crystal & symmetry & method & bulk resistivity at room temperature [μΩ-cm] \\
\hline
Hf2Ti3P4 & C2/m, #12 & ML-r2SCAN & 59 \\